Estimates for ideal, clean interfaces

{"formula": "tetragonal CdZnTe2(100) [zincblende (110)] with a cubic CoSi2(110) overlayer", "xc": "estimated r2SCAN+rVV10", "remark": "this method failed a lab check: work of separation", "work of separation [J m-2]": 1}
{"formula": "rhombohedral AgScO2(0001) with a cubic ZrN(100) overlayer", "xc": "estimated r2SCAN+rVV10", "remark": "this method failed a lab check: work of separation", "work of separation [J m-2]": 1.5}
{"formula": "L-Mg2NF(001) with a tetragonal InGaAs2(001) [zincblende (100)] overlayer", "xc": "estimated r2SCAN+rVV10", "work of separation [J m-2]": 1}
{"formula": "cubic Pd3Sn(100) with a fcc Pt(111) overlayer", "xc": "estimated r2SCAN+rVV10", "work of separation [J m-2]": 3.6}
{"formula": "tetragonal ScVO4(110) with a fcc Au(110) overlayer", "xc": "estimated r2SCAN+rVV10", "remark": "this method failed a lab check: work of separation", "work of separation [J m-2]": 0.6}
{"formula": "orthorhombic Rh2O3(100) with a hexagonal K3P(10-10) overlayer", "xc": "estimated r2SCAN+rVV10", "work of separation [J m-2]": 0.9}
{"formula": "ilmenite-type CaSnO3(01-12) with a monoclinic BaBiO3(001) overlayer", "xc": "estimated r2SCAN+rVV10", "work of separation [J m-2]": 1.2}
{"formula": "tetragonal BaHI(001) with a tetragonal WB(001) overlayer", "xc": "estimated r2SCAN+rVV10", "remark": "this method failed a lab check: work of separation", "work of separation [J m-2]": 0.3}